Estimates for ideal, clean interfaces

the hexagonal Pm(0001)/cubic DyH2(111) interface was studied in ML-estimated r²SCAN+rVV10, where its separation work equals 2 J/m^2.
Within ML-estimated r²SCAN+rVV10, the orthorhombic BaCu2S2(001)/orthorhombic KO(111) interface is found to have a separation work of 0.7 J/m^2.
the orthorhombic Ni2Si(001)/orthorhombic HfGe2(001) interface was studied in ML-estimated r²SCAN+rVV10, where its separation work equals 3.3 J/m^2.
the trigonal ZrSe2(0001)/tetragonal SrTiN2(001) interface was studied in ML-estimated r²SCAN+rVV10, where its separation work equals 0.7 J/m^2.
Sr(001) on C-ended Ti3AlC(001) (antiperovskite structure) was studied in ML-estimated r²SCAN+rVV10 (remark: this method has passed no lab check, and failed one on pairs that react), where its ideal work of separation (W_sep) equals 1.4 J/m^2.
the orthorhombic FeB(110)/orthorhombic ZrSi(111) interface was studied in ML-estimated r²SCAN+rVV10, where its separation work equals 3.1 J/m^2.
Within ML-estimated r²SCAN+rVV10, the cubic Ag(100)/tetragonal Rb2CaH4(001) interface (remark: this method failed a lab check: work of separation) is found to have a separation work of 0.5 J/m^2.
the orthorhombic CrB(021)/tetragonal TaO2(100) interface was studied in ML-estimated r²SCAN+rVV10, where its separation work equals 3 J/m^2.
Within ML-estimated r²SCAN+rVV10, the cubic Si(111)/orthorhombic SiSe2(100) interface is found to have a separation work of 0.5 J/m^2.
the hexagonal NbN(10-11)/hexagonal AuSn(0001) interface was studied in ML-estimated r²SCAN+rVV10, where its separation work equals 2.8 J/m^2.
Within ML-estimated r²SCAN+rVV10, the tetragonal BaMoO4(001)/cubic ZnSe(100) interface is found to have a separation work of 0.7 J/m^2.
Within ML-estimated r²SCAN+rVV10, the cubic LaMg(100)/orthorhombic Sc2Te3(001) interface (remark: this method failed a lab check: work of separation) is found to have a separation work of 1.4 J/m^2.
the cubic LuRh2(111)/monoclinic CaAl4O7(100) interface was studied in ML-estimated r²SCAN+rVV10 (remark: this method failed a lab check: work of separation), where its separation work equals 1.8 J/m^2.
Within ML-estimated r²SCAN+rVV10, the trigonal TiSe2(0001)/cubic Ir(111) interface is found to have a separation work of 1.4 J/m^2.
the cubic Cu(100)/tetragonal TiSb2(110) interface was studied in ML-estimated r²SCAN+rVV10, where its separation work equals 2.3 J/m^2.
the hexagonal PtSb(10-10)/trigonal La2O2S(0001) interface was studied in ML-estimated r²SCAN+rVV10 (remark: this method failed a lab check: work of separation), where its separation work equals 0.5 J/m^2.